This document contains no calculations or measurements, only machine-learned estimates of what each named method would give. Some random noise has been added.

The estimated r2SCAN+rVV10 value of the work of separation for TiN(110) (rock salt structure) coated with K(110), with 7.9 atoms of C per square nanometre at the boundary (remark: this method has passed no lab check, and failed one on pairs that react) is 1.2 J m⁻².
Entry for the Mo(110)/Co-ended CoSi(111) (FeSi structure) interface with a sheet density of 8.0e14 Cl atoms per cm² (remark: not checked against measurements): estimated r2SCAN relaxed separation work = about 0.18 J m⁻².
In this work, the relaxed separation energy per unit area for the CuAu(101)/ZnF2(110) (rutile structure) junction incorporating a sheet density of 8.1e14 B atoms per cm² (remark: this method failed a lab check: a work of adhesion's change between two substrates) at the estimated r2SCAN+rVV10 level is about 0.6 J m⁻².
Applied to SiO2(111) (α-cristobalite structure) covered first with 7.6 O atoms per square nanometre and then with Sn(100) (remark: not checked against measurements), estimated r2SCAN gives the relaxed separation energy per unit area as 0.66 J m⁻².
